LaO1.36Se0.04H0.2 | ML-estimated coefficient of thermal conductivity | 3.9 W/(m K)
Hint: Ti0.98Sn0.02IrSi has an ML-estimated coefficient of thermal conductivity of 2.30 W m⁻¹ K⁻¹.
For Sr3Sc6S13Ge, the room-temperature ML-estimated coefficient of thermal conductivity is 1.19 W/(m K).
Sr0.7Eu0.3MnMgAs2 has an ML-estimated thermal conductivity of approximately 3.5 W/(m K).